crystal	symmetry	system	functional	remark	result
Os4GeSi5	P21212, No. 18	hydrogen at an interstitial site, at the chemical potential limit most favorable to the defect	ML-r²SCAN with HSE06 band edges	further charges may be stable	midgap formation energy 1.3 eV
Y2OTe2	P4/nmm, No. 129	(001)-oriented surface, from the bulk band edges	ML-HSE06	-	VBM depth below vacuum 5.7 eV